monoclinic ordered CsTe0.5S1.5 (space group P21/c); ML-r²SCAN (remark: without LO-TO splitting); top zone-centre optical mode: 395 cm-1
triclinic MnO8W2 (space group P-1); ML-r2SCAN+U+rVV10 (remark: without LO-TO splitting); top zone-centre optical mode: 985 cm-1
tetragonal GaIn2Sb3 (space group I-4m2); ML-r²SCAN (remark: without LO-TO splitting); top zone-centre optical mode: 205 cm-1
tetragonal O8Si2Te3V7 (space group P-4); ML-PBEsol+U (remark: without LO-TO splitting); top zone-centre optical mode: 770 cm-1
hexagonal CdF3Tl (space group P63/mmc); ML-r2SCAN+U (remark: without LO-TO splitting); top zone-centre optical mode: 437 cm-1
tetragonal Ga6Ir6La3Ni13Th2 (space group P4/mmm); ML-r²SCAN (remark: without LO-TO splitting); top zone-centre optical mode: 281 cm-1
MgAl2Se4 (space group Fd-3m); ML-r²SCAN (remark: without LO-TO splitting); top zone-centre optical mode: 366 cm-1
trigonal O14PaPo2Ta3 (space group P-3m1); ML-r²SCAN (remark: without LO-TO splitting); top zone-centre optical mode: 866 cm-1
rhombohedral Co3GaS2Sr (space group R-3m); ML-r²SCAN (remark: without LO-TO splitting); top zone-centre optical mode: 432 cm-1
orthorhombic Ge4Pa5 (space group Pnma); ML-r²SCAN (remark: without LO-TO splitting); top zone-centre optical mode: 197 cm-1
monoclinic MgO6Sc2Sn (space group P21/c); ML-HSE06 (remark: without LO-TO splitting); top zone-centre optical mode: 696 cm-1
monoclinic La2O7Si2 (space group P21/c); ML-r²SCAN (remark: without LO-TO splitting); top zone-centre optical mode: 1074 cm-1
triclinic Fe4Mn3O24V6 (space group P-1); ML-r2SCAN+U (remark: without LO-TO splitting); top zone-centre optical mode: 950 cm-1
monoclinic Cl4Cs2O2Pu (space group C2/m); ML-r2SCAN+U (remark: without LO-TO splitting); top zone-centre optical mode: 990 cm-1
monoclinic B2BiRhS6 (space group P21); ML-r2SCAN+rVV10 (remark: without LO-TO splitting); top zone-centre optical mode: 915 cm-1
monoclinic C14H12N4O3S (space group P21); ML-r2SCAN+rVV10 (remark: without LO-TO splitting); top zone-centre optical mode: 3300 cm-1
tetragonal Ag2GeHgS4 (space group I-42m); ML-r²SCAN (remark: without LO-TO splitting); top zone-centre optical mode: 376 cm-1
monoclinic HfMg (space group Cm); ML-r²SCAN (remark: without LO-TO splitting); top zone-centre optical mode: 238 cm-1
SrMnF4 (space group I4/mcm); ML-r2SCAN+U (remark: without LO-TO splitting); top zone-centre optical mode: 437 cm-1
CuInZrS3 (space group Pnma); ML-r²SCAN (remark: without LO-TO splitting); top zone-centre optical mode: 339 cm-1
tetragonal FeHf8Rh15Sb3V3 (space group P4mm); ML-r²SCAN (remark: without LO-TO splitting); top zone-centre optical mode: 244 cm-1
triclinic AgC4O12Se3 (space group P-1); ML-r²SCAN (remark: without LO-TO splitting); top zone-centre optical mode: 1576 cm-1
RbClO4 (space group P-3m1); ML-r²SCAN (remark: without LO-TO splitting); top zone-centre optical mode: 1164 cm-1
Zr6MnGaN6 (space group P63/m); ML-r²SCAN (remark: without LO-TO splitting); top zone-centre optical mode: 597 cm-1
NbCrB2 (space group Amm2); ML-r²SCAN (remark: without LO-TO splitting); top zone-centre optical mode: 754 cm-1
monoclinic Br5Ga3Li4O16Pb4Si4 (space group Pm); ML-r²SCAN (remark: without LO-TO splitting); top zone-centre optical mode: 1063 cm-1
triclinic Ag2Cs2Se4Ti (space group P1); ML-r2SCAN+rVV10 (remark: without LO-TO splitting); top zone-centre optical mode: 334 cm-1
SiB6CP6 (space group Pm); ML-r²SCAN (remark: without LO-TO splitting); top zone-centre optical mode: 893 cm-1
RaBaDy4O8 (space group Pmc21); ML-PBE0 (remark: without LO-TO splitting); top zone-centre optical mode: 623 cm-1
monoclinic HNaO8P2V (space group Pc); ML-r2SCAN+U (remark: without LO-TO splitting); top zone-centre optical mode: 2515 cm-1
NaCaAs (space group P-62m); ML-HSE06 (remark: without LO-TO splitting); top zone-centre optical mode: 247 cm-1
rhombohedral CeCo7In3Ti6 (space group R-3); ML-r²SCAN (remark: without LO-TO splitting); top zone-centre optical mode: 296 cm-1